Output of a DFT surrogate (not first-principles results)

ML-r²SCAN run on GeO4Tc in Cmmm, No. 65, T/K = 300 finished: isotope-pure lattice thermal conductivity (LTC) = 43 W/m·K